Estimates, from a fitted model

ML-estimated band gap energy [eV]:
Rb2Ni3Se4, 0.9
PbBr1.8F0.2, 3.6
Mg2Se0.05Te2.95O8, 4.1
CeSeS, 1.3
Rb0.7Cs1.3TiAg2S4, 2.4
K3Sn7Bi3S20, 1.7
Al3O4, 8.6
P-421m LiHoTe2, 1.7
CsSr0.6Sn0.4I3, 2.6
ZnHg3(OCl2)2, 2.8
MnV2O5.64S0.36, 1.7
In1.6Ga0.4FeSe4, 1.3
orthorhombic Ca3SO2 (Immm), 4.9
NiSnAg2Se4, 0.8
orthorhombic CuAlSi14 (Imma), 0.8
CaMnH9, 2.8
K2P2S6, 2.8
Ho2Fe2Si2SeO13, 2.6
BiTe0.5S0.5Cl, 1.0
Cd4Si3Ag6H2O14, 2.8
Mg3SbO4Cl, 4.4
Tl0.9In0.8Sn0.2Se2, 1.7
SrGdMgTaO6, 4.9
In0.49Ge0.51Se, 1.0